La2Ca7Ga3 (P2/m), (001) surface / ML-DFT-r2SCAN / specific surface energy: 0.6 J/m^2
In0.5Al0.0625Ga0.4375As/Al0.125Ga0.875As0.1875Sb0.8125 heterostructure, strained to InP (110) / ML-HSE06+SOC (remark: this method failed a lab check) / VBO (In0.5Al0.0625Ga0.4375As relative to Al0.125Ga0.875As0.1875Sb0.8125): -0.7 eV
Ca2MnSnO5 (P21) / ML-r2SCAN+U (remark: without LO-TO splitting) / ω_max(Γ): 660 cm^-1
ordered Sn0.5Si0.5(010) (Cmcm) / ML-DFT-r2SCAN / WF: 4.3 eV
Li4CrO4 (Cmcm), vacancy-mediated chromium self-diffusion, ion charge: 2, path: the easiest / ML-r2SCAN on a learned potential's paths / diffusion energy barrier: 2.1 eV
P63/mcm Zr5Ge3(10-10) on Fm-3m Rb2PtCl6(110) / ML-r2SCAN+rVV10 (remark: this method failed a lab check) / work of interfacial separation: 2.3 J/m^2
zinc-blende CaSe, calcium monovacancy, in the growth that favours it most / ML-r2SCAN with HSE06 band edges (remark: further charges may be stable) / defect formation energy E^f for a mid-gap Fermi level: 1.9 eV
monoclinic As2Te3(100)/orthorhombic ScAlN2(110) [wurtzite (10-10)] heterostructure / ML-r2SCAN+rVV10 with HSE06 band edges / VBO (As2Te3 relative to ScAlN2): 1.0 eV
Ra3Nb2S7 (P2/m) / ML-r2SCAN+rVV10 / plasma frequency ωp: 2.1 eV
silicon tantalum zirconium oxide glass (Si0.48Ta0.41Zr0.11O2.205) / ML-r2SCAN+rVV10 (remark: a learned potential made the glass) / formation energy: -3.0 eV atom⁻¹
Ca4Mg2V2Zn21Sb (P-4m2) / ML-DFT-r2SCAN / G-modulus: 34 GPa
TiCr2B (Pnma), (210) surface / ML-DFT-r2SCAN / WF: 4.3 eV